PrOCl(001)/OsSi(110) interface by ML-r²SCAN+rVV10 with HSE06 band edges (remark: 4f levels left out) => conduction offset (film less substrate) 2.10 eV
rhombohedral Al2O3(0001)/SrWO4(001) interface by ML-r²SCAN+rVV10 with HSE06 band edges => conduction offset (film less substrate) 3.21 eV
GaAs(110)/YNbO4(22-1) interface by ML-r²SCAN+rVV10 with HSE06 band edges => conduction offset (film less substrate) -0.27 eV
Sr3Sn2O7(100)/BiSe2(100) interface by ML-r²SCAN+rVV10 with HSE06 band edges => conduction offset (film less substrate) 1.23 eV
InTaO4(110)/trigonal GeO2(10-10) interface by ML-r²SCAN+rVV10 with HSE06 band edges => conduction offset (film less substrate) 0.39 eV
InGaSb2(112) [zincblende (110)]/ZnSn2O5(110) [Cmcm] interface by ML-r²SCAN+rVV10 with HSE06 band edges => conduction offset (film less substrate) 0.03 eV
Fm-3m Cs2PtCl6(110) on P-3m1 Ge2Sb2Te5(0001) by ML-r²SCAN+rVV10 with HSE06 band edges => conduction offset (film less substrate) 0.11 eV
BP(110)/Ag2ZnSiS4(010) interface by ML-r²SCAN+rVV10 with HSE06 band edges => conduction offset (film less substrate) -0.11 eV
Ama2 Sr2GeSe4(010) on Amm2 La4O4Se3(100) by ML-r²SCAN+rVV10 with HSE06 band edges => conduction offset (film less substrate) 0.50 eV
Ba5Ta4O15(0001)/FeAs2(010) interface by ML-r²SCAN+rVV10 with HSE06 band edges => conduction offset (film less substrate) 2.47 eV
F-43m InSb(100) on Fd-3m Ge(111) by ML-r²SCAN+rVV10 with HSE06 band edges => conduction offset (film less substrate) -0.74 eV
HfSe3(001)/hexagonal GaN(11-20) interface by ML-r²SCAN+rVV10 with HSE06 band edges => conduction offset (film less substrate) -2.06 eV
BaH2(001)/hexagonal ZnS(10-10) [4H polytype] interface by ML-r²SCAN+rVV10 with HSE06 band edges => conduction offset (film less substrate) 0.17 eV
CaMnO3(010)/BaSnO3(100) interface by ML-r²SCAN+rVV10 with HSE06 band edges => conduction offset (film less substrate) -0.35 eV
Cu3NbSe4(110)/BaS(100) interface by ML-r²SCAN+rVV10 with HSE06 band edges => conduction offset (film less substrate) -0.25 eV
rhombohedral LaAlO3(11-20)/ZnSe(110) interface by ML-r²SCAN+rVV10 with HSE06 band edges => conduction offset (film less substrate) 0.28 eV
MgWO4(010)/CuBSe2(101) interface by ML-r²SCAN+rVV10 with HSE06 band edges => conduction offset (film less substrate) -0.86 eV
SiGe(110)/rhombohedral Al2O3(01-12) interface by ML-r²SCAN+rVV10 with HSE06 band edges => conduction offset (film less substrate) -2.49 eV
Sr3GeO(010)/BaMg2Sb2(10-11) interface, lattice match 2 by ML-r²SCAN+rVV10 with HSE06 band edges => conduction offset (film less substrate) 0.51 eV
KTbS2(0001)/CuGaSe2(101) interface by ML-r²SCAN+rVV10 with HSE06 band edges (remark: 4f levels left out) => conduction offset (film less substrate) 2.90 eV
F-43m AlSb(110) on Fm-3m SrO(100) by ML-r²SCAN+rVV10 with HSE06 band edges => conduction offset (film less substrate) -0.72 eV
Cs2HgO2(001)/HfSiO4(100) interface by ML-r²SCAN+rVV10 with HSE06 band edges => conduction offset (film less substrate) 0.93 eV
TiNiSn(110)/GeAsSe(001) interface by ML-r²SCAN+rVV10 with HSE06 band edges => conduction offset (film less substrate) -0.82 eV
AuBr(001)/NaErS2(10-14) interface by ML-r²SCAN+rVV10 with HSE06 band edges (remark: 4f levels left out) => conduction offset (film less substrate) -0.77 eV
F-43m BP(110) on Fm-3m Cs2PbCl6(100) by ML-r²SCAN+rVV10 with HSE06 band edges => conduction offset (film less substrate) 0.54 eV
CaWO4(101)/ScVO4(110) interface by ML-r²SCAN+rVV10 with HSE06 band edges => conduction offset (film less substrate) 2.12 eV
RbCl(100)/Cu3NbSe4(100) interface by ML-r²SCAN+rVV10 with HSE06 band edges => conduction offset (film less substrate) 1.86 eV
R-3m Bi2Se3(0001) on Pm-3m BaSnO3(110) by ML-r²SCAN+rVV10 with HSE06 band edges => conduction offset (film less substrate) -0.66 eV
Fm-3m BaTe(100) on F-43m InSb(110) by ML-r²SCAN+rVV10 with HSE06 band edges => conduction offset (film less substrate) 1.06 eV
AlAs(110)/Se(10-10) interface, lattice match 2 by ML-r²SCAN+rVV10 with HSE06 band edges => conduction offset (film less substrate) 0.21 eV
Se(10-10)/TiO2(112) [I41/amd] interface, lattice match 3 by ML-r²SCAN+rVV10 with HSE06 band edges => conduction offset (film less substrate) 0.70 eV
Pm-3m KMgF3(110) on R-3m B6O(01-12) by ML-r²SCAN+rVV10 with HSE06 band edges => conduction offset (film less substrate) 1.25 eV